Properties predicted by machine learning for possibly hypothetical materials (not first-principles results):

formula, space group, system, method, remark, result
Y₆Zr₁₈B₅O₁₅, Pmmm, -, ML-r²SCAN, -, C66 105.1 GPa
TlWCl₆, Cm, 300 K, ML-r²SCAN, -, percentage contribution of tunneling to thermal conductivity 24.2
a-La₁₃.₅Ti₁₁.₄Hf₁₀.₇O₆₄.₄, -, -, ML-r2SCAN+rVV10, a learned potential made the glass, average bond length d_avg 2.234 angstrom
Zr6TaIn5, Cmmm, -, ML-r²SCAN, -, lowest plasma frequency ωp 2.11 eV
MgAlSi, P6̄m2, -, ML-rev-vdW-DF2, -, magnetic moment per atom 0.000 μB/atom
ScTiNi₂Ge₃N, R3, -, ML-r²SCAN, -, bandwidth of hyperbolic dispersion 0.000 eV
MgCuAl₄, Pmma, -, ML-r²SCAN, -, Im ε_inter at ħω = 2 eV 39.9
Ba2TaRhO6, Fm-3m, at 300 K, ML-r²SCAN, -, isochoric heat capacity per unit volume 2.50 MJ/(m³ K)
Ca5Tm5Sb3P2, C2/c, -, ML-r2SCAN+rVV10, -, SOC-corrected formation energy -1.11 eV/atom
Ag5AlSn2, Pmm2, -, ML-r²SCAN, -, negative ratio of transverse to axial strain 0.395
ScZnGe₂, Pmmm, -, ML-r²SCAN, -, bulk modulus (K) 84 GPa
K₄Pu₂Fe₆Sb₇Te₁₁, P222, -, ML-r²SCAN, -, C13 19 GPa
Zr₅W, Cm, -, ML-r²SCAN, -, density of states at the Fermi energy 1.19 per eV per atom
Rb₂Li₄Ge₃F₁₈, Cm, "(010) face, from the bulk band edges", ML-r2SCAN+rVV10, -, electron affinity 2.12 eV
Hf₄Fe₃Rh, P2/m, -, ML-r²SCAN, -, root mean square (RMS) electron velocity on the Fermi surface 4.18 ×10⁵ m/s
Cs₆Cu₂Te₈MoWSe₂, P2₁/m, -, ML-r2SCAN+rVV10, -, magnetic moment per atom 0.000 μB/atom